Estimated by a model fitted to DFT

We ran ML-estimated r²SCAN+rVV10 on the cubic Mo3Ge (111)/L21 Co2FeAl (111) interface and found that its interface separation energy is 5.33 J/m². We ran ML-estimated r²SCAN+rVV10 on the C15 ScNi2 (110)/trirutile MgSb2O6 (100) interface (remark: this method failed a lab check: work of separation) and found that its interface separation energy is 3.96 J/m².